Estimates for ideal, clean interfaces

We ran surrogate r2SCAN+rVV10 on P42/mnm CrO2(110) on P-4m2 CdZnTe2(112) [zincblende (110)] (remark: this method failed a lab check: work of separation) and found that its W_sep is 1 J m-2.
We ran surrogate r2SCAN+rVV10 on P-3m1 Ta2C(0001) on Pm-3m SrTl(110) and found that its W_sep is 2.4 J m-2.
We ran surrogate r2SCAN+rVV10 on P4/nmm Ta2Se(001) on Pm-3m YbIn(110) and found that its W_sep is 0.9 J m-2.
We ran surrogate r2SCAN+rVV10 on the PbClF(001) [P4/nmm]/ZnFe₂O₄(100) [Fd3̄m] interface and found that its W_sep is 1.1 J m-2.
When the ZrSiSe(001) [P4/nmm]/AgCuS(110) [Cmcm] interface is calculated with surrogate r2SCAN+rVV10 (remark: this method failed a lab check: work of separation), the W_sep is 0.5 J m-2.
When the PrCd(110) [Pm3̄m]/K₂Se(110) [Fm3̄m] interface is calculated with surrogate r2SCAN+rVV10 (remark: this method failed a lab check: work of separation), the W_sep is 0.8 J m-2.
When the TiAl(110) [P4/mmm]/ScRh₃(111) [Pm3̄m] interface is calculated with surrogate r2SCAN+rVV10, the W_sep is 4.3 J m-2.
When the Zr₂Si(001) [I4/mcm]/NaI(110) [Fm3̄m] interface is calculated with surrogate r2SCAN+rVV10 (remark: this method failed a lab check: work of separation), the W_sep is 0.8 J m-2.
We ran surrogate r2SCAN+rVV10 on the ZnGeN₂(010) [Pna2₁]/Rb₂S₃(010) [Cmc2₁] interface and found that its W_sep is 0.7 J m-2.
When the Ga₂AsP(100) [P4̄m2] [zincblende (110)]/SiO₂(100) [P4₁2₁2] interface is calculated with surrogate r2SCAN+rVV10, the W_sep is 1.6 J m-2.
We ran surrogate r2SCAN+rVV10 on Pm-3m NbRh3(111) on Pm-3m HoTl(110) and found that its W_sep is 3.4 J m-2.
We ran surrogate r2SCAN+rVV10 on the BaS(100) [Fm3̄m]/AuBr(001) [P4₂/ncm] interface and found that its W_sep is 0.2 J m-2.
We ran surrogate r2SCAN+rVV10 on the As₂Te₃(100) [C2/m]/Rb₂O(110) [Fm3̄m] interface and found that its W_sep is 0.7 J m-2.
We ran surrogate r2SCAN+rVV10 on the interface between Al₃Sc(111) and B-terminated MgB₂(101̄4) (aluminium diboride structure) (remark: this method has passed no lab check, and failed one on pairs that react) and found that its W_sep is 1.9 J m-2.
We ran surrogate r2SCAN+rVV10 on Sc(0001) on MoSi2(001) (molybdenum disilicide structure) (remark: this method has passed no lab check, and failed one on pairs that react) and found that its W_sep is 3.9 J m-2.
When the interface between La(001) and HfSi(111) (FeB structure) is calculated with surrogate r2SCAN+rVV10 (remark: this method has passed no lab check, and failed one on pairs that react), the W_sep is 2.4 J m-2.